Estimated by a model fitted to DFT

formula; space group; system; theory; remark; result
monoclinic HfO2; No. 14; pair made of a vanadium interstitial defect and a N-on-O substitution; estimated HSE06; shallow levels aren't counted; transition level above valence band (+7/+6) 0.58 eV
ordered Hf0.5Zr0.5O2; No. 7; pair made of a Ta-on-Hf substitution and a Ca-on-Hf substitution (Ta_{Hf}–Ca_{Hf}), compositionally ordered alloy; ML-HSE06; shallow levels aren't counted; transition level above valence band (+1/-1) 1.01 eV
beta-Si3N4; No. 176; pair made of a Re-on-Si substitution and an O-on-N substitution (Re_{Si}–O_{N}); ML-estimated HSE06; shallow levels aren't counted; transition level above valence band (+2/+1) 1.68 eV
monoclinic ZrO2; -; pair made of a Hf-on-Zr substitution and an As-on-O substitution (Hf_{Zr}–As_{O}); surrogate HSE06; shallow levels aren't counted; transition level above valence band (+2/+1) 2.28 eV
rutile GeO2; No. 136; pair made of a Sb-on-Ge substitution and a C-on-Ge substitution (Sb_{Ge}–C_{Ge}); ML-HSE06; shallow levels aren't counted; transition level above valence band (+1/-1) 3.61 eV
anatase TiO2; No. 141; pair made of a S-on-O substitution and an Al-on-Ti substitution (S_{O}–Al_{Ti}); estimated HSE06; shallow levels aren't counted; transition level above valence band (+5/+3) 1.94 eV
wurtzite AlN; -; pair made of an Al vacancy defect and a Si-on-N substitution (Vac_{Al}–Si_{N}); ML-estimated HSE06; shallow levels aren't counted; transition level above valence band (+3/+2) 1.29 eV
Si-I; -; pair made of a Li interstitial defect and a F interstitial defect (Li_{i}–F_{i}); ML-predicted HSE06; shallow levels aren't counted; transition level above valence band (+2/0) 0.29 eV
hexagonal La2O3; No. 164; pair made of a Sr-on-La substitution and an As-on-La substitution (Sr_{La}–As_{La}); estimated HSE06; shallow levels aren't counted; transition level above valence band (-1/-3) 3.9 eV
alpha-Al2O3; -; pair made of a Mg-on-Al substitution and a Cd-on-Al substitution (Mg_{Al}–Cd_{Al}); ML-estimated HSE06; shallow levels aren't counted; transition level above valence band (+1/0) 0.38 eV